Surrogate-model predictions for real and hypothetical materials:

[ML-r2SCAN+rVV10 shifted to the HSE06 gap] Ga₂PoTe₄ [No. 87]: n⊥c (λ = 589 nm) = 4.64
[ML-r2SCAN+rVV10 shifted to the HSE06 gap] CsAuBr3 [I4/mmm]: n⊥c (λ = 589 nm) = 1.210
[ML-r2SCAN+rVV10 shifted to the HSE06 gap] LiCs₃H₄ [No. 139]: n⊥c (λ = 589 nm) = 1.80
[ML-r2SCAN shifted to the HSE06 gap] Np₃Mn₂F₁₅ [No. 194]: n⊥c (λ = 589 nm) = 1.57
[ML-r2SCAN+rVV10 shifted to the HSE06 gap] PbGe2Br6 [R-3m]: n⊥c (λ = 589 nm) = 2.53
[ML-r2SCAN+rVV10 shifted to the HSE06 gap] Sr5P2OS [P4/mmm]: n⊥c (λ = 589 nm) = 2.69
[ML-r2SCAN shifted to the HSE06 gap + spin-orbit coupling] LaErB₃IO₇ [No. 121]: n⊥c (λ = 589 nm) = 1.92
[ML-r2SCAN+U+rVV10 shifted to the HSE06 gap] MnIn₂TcPbBr₁₁ [No. 190]: n⊥c (λ = 589 nm) = 2.32
[ML-r2SCAN+rVV10 shifted to the HSE06 gap] P₂₄H₂₈LiN₈S₄Sm [No. 82]: n⊥c (λ = 589 nm) = 2.24
[ML-r2SCAN shifted to the HSE06 gap] Na₃Sc₃Zn₆Sb₄S₁₈O [No. 146]: n⊥c (λ = 589 nm) = 2.73
[ML-r2SCAN shifted to the HSE06 gap + spin-orbit coupling] YBi₂O₄Br [No. 123]: n⊥c (λ = 589 nm) = 2.49
[ML-r2SCAN+rVV10 shifted to the HSE06 gap] Rb2BeSiTe4 [I-42m]: n⊥c (λ = 589 nm) = 2.67